Properties predicted by machine learning (not simulated directly)

crystal; symmetry; system; functional; migration barrier [eV]
Al₂CuY; #63; migration of the Y vacancy, path: the easiest; ML-r2SCAN on a learned potential's paths; 1.93
ZrBa₄O₆; #167; migration of the O vacancy, ion charge: -2, path: the easiest; ML-HSE06 on a learned potential's paths; 0.52
CdInPSe; R3m; Se migration by the interstitial mechanism, path: the easiest; ML-HSE06 on a learned potential's paths; 0.61
CuLaOI₂; #11; migration of the La vacancy, ion charge: 2, path: the easiest; ML-HSE06 on a learned potential's paths; 2.01
calcium tetraboride; #127; migration of the B vacancy, path: the easiest; ML-r2SCAN on a learned potential's paths; 1.30
Sr₃Ba₃As₂P₄; #189; migration of the Ba vacancy, ion charge: 2, path: the easiest; ML-HSE06 on a learned potential's paths; 1.10
VZn2Al; P4/mmm; Al migration by the vacancy mechanism, path: the easiest; ML-r2SCAN on a learned potential's paths; 1.51
PdNiO₃; #161; Ni interstitial migration, ion charge: 1, path: the easiest; ML-r2SCAN on a learned potential's paths; 1.27
SnCu₂Cd₂Mn₅Se₄S₆; #2; migration of the Cu vacancy, ion charge: 1, path: the easiest; ML-HSE06 on a learned potential's paths; 0.78
TaRb₃S₄; #217; migration of the Rb vacancy, ion charge: 1, path: the easiest; ML-r2SCAN+rVV10 on a learned potential's paths; 0.37
AlFe₂LaSr₂O₇; #46; migration of the Sr vacancy, ion charge: 2, path: the easiest; ML-r2SCAN+U on a learned potential's paths; 1.33
Hf₂Sr; #141; migration of the Hf vacancy, path: the easiest; ML-r2SCAN on a learned potential's paths; 1.00
Mg₂V₃Se₂; #166; Se interstitial migration, path: the easiest; ML-r2SCAN on a learned potential's paths; 0.77
Pb₃Ga₃Ge₂InO₁₄; #150; Pb interstitial migration, ion charge: 2, path: the easiest; ML-HSE06 on a learned potential's paths; 0.40
Pt2Al3; P-3m1; Al migration by the interstitial mechanism, path: the easiest; ML-r2SCAN on a learned potential's paths; 0.68
Zn(AsF6)F; Imma; Zn migration by the vacancy mechanism, charge: 2, path: the easiest; ML-r2SCAN on a learned potential's paths; 1.11
AuPdCaSr; #38; Sr interstitial migration, path: the easiest; ML-r2SCAN on a learned potential's paths; 0.38
Bi₃KO₄I₂; #38; migration of the O vacancy, ion charge: -2, path: the easiest; ML-r2SCAN on a learned potential's paths; 0.48
Pd₅Li₂P₃; #15; Li interstitial migration, path: the easiest; ML-r2SCAN on a learned potential's paths; 0.30
Li4Si3Ni3P12; R3; Ni migration by the interstitial mechanism, charge: 2, path: the easiest; ML-HSE06 on a learned potential's paths; 0.98
cadmium tin arsenide; #122; Cd interstitial migration, ion charge: 2, path: the easiest; ML-r2SCAN on a learned potential's paths; 0.46
K₂SeS₄; #92; K interstitial migration, ion charge: 2, path: the easiest; ML-r2SCAN+rVV10 on a learned potential's paths; 0.23
CrRuRh4; C2/m; Rh migration by the interstitial mechanism, path: the easiest; ML-r2SCAN on a learned potential's paths; 0.59
RuBa₆O₈; #225; migration of the Ba vacancy, ion charge: 2, path: the easiest; ML-r2SCAN on a learned potential's paths; 1.05